Estimated by a model fitted to DFT

ML-r2SCAN+rVV10 run on Be(0001) (P6_3/mmc)/V3S(101) (I-42m) junction finished: work of separation = 3.17 J/m²